Machine-learning estimates, not calculations

| Formula | Space group | Case | Method | Remark | Result |
|---|---|---|---|---|---|
| zinc blende SiGe | - | pair made of N incorporated on the Ge sublattice and Mn incorporated on the Ge sublattice, long-range-ordered alloy | ML-estimated HSE06 | shallow levels aren't counted | (+/0) thermodynamic transition level above the valence band edge 0.18 eV |
| 4H-SiC | P6_3mc, #186 | pair made of Cl incorporated on the C sublattice and Bi incorporated on the Si sublattice | ML-HSE06 | shallow levels aren't counted | (0/-) thermodynamic transition level below the conduction band edge 0.32 eV |
| β-Ga2O3 | C2/m, #12 | pair made of Y incorporated on the Ga sublattice and Li incorporated on the Ga sublattice | ML-predicted HSE06 | - | pair binding energy for Li_Ga′′ + Y_Ga^{×} ⇌ (Li_Ga-Y_Ga)′′ (positive if bound) 0.2 eV |
| α-BeO | - | pair made of Ti incorporated on the Be sublattice and Ge incorporated on the Be sublattice | ML-estimated HSE06 | shallow levels aren't counted | (4+/3+) thermodynamic transition level above the valence band edge 2.61 eV |
| monoclinic ZrO2 | - | pair made of interstitial Ni and Al incorporated on the Zr sublattice | surrogate HSE06 | - | pair binding energy for Al_Zr^{×} + Ni_i^{••} ⇌ (Al_Zr-Ni_i)^{••} (positive if bound) 1.58 eV |
| h-BN | P63/mmc | As on N's site next to Si on N's site | surrogate HSE06 | shallow levels aren't counted | (0/-) thermodynamic transition level above the valence band edge 3.25 eV |
| Ge-I | - | pair made of interstitial Na and a substitutional As impurity | ML-estimated HSE06 | shallow levels aren't counted | (2+/0) thermodynamic transition level below the conduction band edge 0.21 eV |
| hexagonal GaN | - | pair made of interstitial vanadium and In incorporated on the Ga sublattice | surrogate HSE06 | shallow levels aren't counted | (3+/2+) thermodynamic transition level above the valence band edge 1.23 eV |
| zinc blende GaSb | - | interstitial Ru diffusion, q = 0 | ML-r2SCAN | - | migration barrier 0.82 eV |
| 2H-WSe2 | P6_3/mmc, #194 | pair made of Si incorporated on the W sublattice and B incorporated on the W sublattice | estimated HSE06 | - | pair binding energy for B_W′ + Si_W^{×} ⇌ (B_W-Si_W)′ (positive if bound) 0.31 eV |
| cubic InP | F-43m, #216 | pair made of interstitial Fe and Zn incorporated on the In sublattice | ML-predicted HSE06 | shallow levels aren't counted | (+/0) thermodynamic transition level above the valence band edge 0.59 eV |
| tetragonal rutile SnO2 | - | pair made of a missing O atom and Cl incorporated on the O sublattice | ML-predicted HSE06 | shallow levels aren't counted | (3+/+) thermodynamic transition level above the valence band edge 2.04 eV |